Surrogate-model predictions for possibly hypothetical materials (not calculations)

With ML-r2SCAN+U, we obtain for Cu2MgHfO4 (C2/m) a shear modulus of 47.0 GPa.
With ML-r2SCAN+rVV10 with HSE06 band edges, we obtain for the 1L PbI2/Pt (111) interface (remark: this method failed a lab check) an electron barrier of 0.59 eV.
With ML-r2SCAN+rVV10, we obtain for HfGe4Bi5 (P4/mmm, no. 123) a bulk modulus of 61 GPa.
With ML-r2SCAN, we obtain for NiPtSi2 (P-3m1, no. 164) a plasma frequency of 6.62 eV.
With ML-r2SCAN, we obtain for amorphous Al0.52Bi0.39La0.09O1.5 (remark: a learned potential made the glass) a static dielectric constant of 16.6.
With ML-r2SCAN, we obtain for YGeNbO6 (P21/c) a hole mass of 4.9 m_e.
With ML-r2SCAN, we obtain for CaSn4 (I4/m) a shear modulus of 14.6 GPa.
Calculations on the HfO2 (−111) (baddeleyite type)/TiN (001) interface with ML-r2SCAN+rVV10 with HSE06 band edges yield an electron barrier of 1.28 eV.